Sr₂InH₇ (space group C2/c, monoclinic); ML-r2SCAN + SOC; valence-band spin splitting: 0.00 meV
Be2AlHg2HSe6 (space group Pmn21); ML-r2SCAN + SOC; valence-band spin splitting: 0.23 meV
Zn₃Ga₃NbSi₂O₁₄ (space group P321, trigonal); ML-r2SCAN + SOC; valence-band spin splitting: 4.17 meV
Cs5NaNiGePb3Au (space group P2); ML-r2SCAN + SOC; valence-band spin splitting: 27.00 meV
BaNaTaGeN4 (space group P2); ML-r2SCAN + SOC; valence-band spin splitting: 2.45 meV
Fr₂PdBr₆ (space group Fm-3m, cubic); ML-r2SCAN + SOC; valence-band spin splitting: 0.00 meV
Cr3O3S (space group R-3); ML-r2SCAN + SOC; valence-band spin splitting: 0.00 meV
BTeCl (space group Pnnm); ML-r2SCAN + SOC; valence-band spin splitting: 0.00 meV
SmZrF₇ (space group P2₁, monoclinic); ML-r2SCAN + SOC; valence-band spin splitting: 1.10 meV
Rb₂Zn₃SnP₄ (space group C222, orthorhombic); ML-r2SCAN + SOC; valence-band spin splitting: 0.04 meV
Sr₂YInS₅ (space group Cmc2₁, orthorhombic); ML-r2SCAN + SOC; valence-band spin splitting: 0.10 meV
As11H8FN3O (space group Pca21); ML-r2SCAN + SOC; valence-band spin splitting: 2.33 meV
C₁₁H₂₀N₂O₂ (space group Pc, monoclinic); ML-r2SCAN + SOC; valence-band spin splitting: 0.00 meV
RbTlSe (space group P4/nmm, tetragonal); ML-r2SCAN + SOC; valence-band spin splitting: 0.00 meV
Sb₂Se₅ (space group C2/m, monoclinic); ML-r2SCAN + SOC; valence-band spin splitting: 0.00 meV
C9H6Cd2Cl3N7 (space group P21); ML-r2SCAN + SOC; valence-band spin splitting: 0.54 meV